Properties predicted by machine learning (not simulated directly)

[ML-r²SCAN] tetragonal Bi2ClFeO4 (space group P4/mmm, No. 123), T/K = 300: four-phonon share of heat-carrying phonon scattering in per cent = 10.4
[ML-r²SCAN] monoclinic AsBaO5Sc (space group C2/c, No. 15), T/K = 300: four-phonon share of heat-carrying phonon scattering in per cent = 11.9
[ML-r2SCAN+rVV10] monoclinic Be2CdTe3 (space group Cc, No. 9), T/K = 300: four-phonon share of heat-carrying phonon scattering in per cent = 9.0
[ML-r2SCAN+rVV10] monoclinic Br4FrNbO (space group C2, No. 5), T/K = 300: four-phonon share of heat-carrying phonon scattering in per cent = 18.2
[ML-r²SCAN] triclinic AlMoO6Y (space group P-1, No. 2), T/K = 300: four-phonon share of heat-carrying phonon scattering in per cent = 4.96
[ML-r²SCAN] Na2P2O8 (space group P-1), at 300 K: four-phonon share of heat-carrying phonon scattering in per cent = 27.5
[ML-r²SCAN] triclinic Ga3InO7Sr (space group P-1, No. 2), T/K = 300: four-phonon share of heat-carrying phonon scattering in per cent = 13.0
[ML-r2SCAN+rVV10] triclinic BInSe2Te2Zn (space group P1, No. 1), T/K = 300: four-phonon share of heat-carrying phonon scattering in per cent = 7.1